Surrogate-model predictions

[ML-estimated r2SCAN+rVV10] tetragonal NbPd3(001) covered by cubic Nb3Pt(100): separation work = 4.7 J/m²
[ML-estimated r2SCAN+rVV10] tetragonal HfO2(001) covered by orthorhombic ZrGe2(010) (remark: this method failed a lab check: work of separation): separation work = 1.4 J/m²
[ML-estimated r2SCAN+rVV10] Sc(0001)–Ti-terminated Ti2AlN(0001) interface (remark: this method has passed no lab check, and failed one on pairs that react): ideal work of separation (W_sep) = 3.6 J/m²
[ML-estimated r2SCAN+rVV10] orthorhombic TiGe2(111) covered by fcc Al(100): separation work = 1.7 J/m²
[ML-estimated r2SCAN+rVV10] perovskite LaRhO3(110) covered by orthorhombic Y3Ge5(010) (remark: this method failed a lab check: work of separation): separation work = 3 J/m²
[ML-estimated r2SCAN+rVV10] cubic Nb3Al2C(100) covered by orthorhombic Ta5B6(010): separation work = 4.8 J/m²
[ML-estimated r2SCAN+rVV10] cubic NaF(100) covered by bcc Nb(110) (remark: this method failed a lab check: work of separation): separation work = 0.4 J/m²
[ML-estimated r2SCAN+rVV10] P42/n Hf3Ge(100) on Pm-3m RuAl(110): separation work = 4 J/m²